Every entry in this file is a machine-learned estimate of what the listed functional would return, not a calculated or measured result. Some random noise has been added.

The ML-predicted r2SCAN result for the interfacial segregation energy (energy at the preferred interface site, taking the semiconductor interior as zero) of copper monotelluride on silicon(110) with Al substituting for Si at the interface (remark: an idealized interface) is about -1.64 eV.
As for the C_i defect located at the silicon(111)/Y₅Ge₃ (Mn5Si3 type) boundary (remark: an idealized interface), the bulk-to-interface segregation energy with ML-predicted r2SCAN comes out at -3.4 eV.
Result for an extra Cu atom between lattice sites at the interface of strontium on germanium(111) (remark: an idealized interface), ML-predicted r2SCAN level, interfacial segregation energy: -2.0 eV.
As for interstitial N at the plane of contact between europium (bcc) and SiGe(001) (remark: an idealized interface), the segregation energy per atom (most stable interface position minus a position inside the semiconductor) with ML-predicted r2SCAN comes out at -3.4 eV.
According to ML-predicted r2SCAN, the dopant segregation energy (positive if the dopant prefers the semiconductor interior to every interface site) for As at a site normally held by Si sitting between the diplatinum silicide film and the SiGe(110) surface (remark: an idealized interface) equals about -0.76 eV.
For the minimum segregation energy (interface minus semiconductor interior, at the most favourable site) of an interstitial B atom at the interface of germanium(111) with an overlayer of scandium monogermanide (CrB type) (remark: an idealized interface), ML-predicted r2SCAN yields -3.1 eV.
Result for S on a host lattice site at the boundary between SiGe(110) and a film of trimolybdenum silicide (A15) (remark: an idealized interface), ML-predicted r2SCAN level, segregation energy (minimum dopant energy over interface sites minus its energy within the semiconductor): -2.2 eV.
For the best-site segregation energy of one P atom in place of a host Si atom at the interface between amorphous yttrium oxide and silicon(001) (remark: an idealized interface; a learned potential made the glass), ML-predicted r2SCAN yields -0.7 eV.
Checked the ML-predicted r2SCAN segregation energy (final minus initial energy as the dopant leaves the semiconductor interior for the best interface site) for the platinum monogermanide/silicon(111) interface with one Ti atom in an interstitial position (remark: an idealized interface) and got -1.4 eV.
Based on ML-predicted r2SCAN, the segregation energy (energy change on moving the dopant from inside the semiconductor to its most stable interface site) for Ge occupying one Si site at the interface that silicon(001) forms with TiPt₃ (remark: an idealized interface) is estimated at about -0.2 eV.
In ML-predicted r2SCAN, the segregation energy per dopant atom associated with substitutional Zn on the Si site at the silicon(110) face beneath a layer of zirconium monosilicide (FeB type) (remark: an idealized interface) is -1.5 eV.
If you need the interfacial segregation energy for an extra Al atom between lattice sites at the junction of AuCu₃ and silicon(001) (remark: an idealized interface), ML-predicted r2SCAN gives -1.8 eV.
For the Cr_i defect at the interface of scandium (hcp) on silicon(001) (remark: an idealized interface), we find the ML-predicted r2SCAN solute segregation energy (energy with the dopant at its preferred interface site less that with it in the semiconductor) to be -1.8 eV.
The segregation energy per dopant atom obtained with ML-predicted r2SCAN for an interstitial Sc atom at the plane of contact between iridium (fcc) and silicon(001) (remark: an idealized interface) is about -3.4 eV.
Modelling substitutional B where Sc₃Si₅ meets SiGe(001) (remark: an idealized interface) with ML-predicted r2SCAN, one finds that the interfacial segregation energy (energy at the preferred interface site, taking the semiconductor interior as zero) is -1.2 eV.
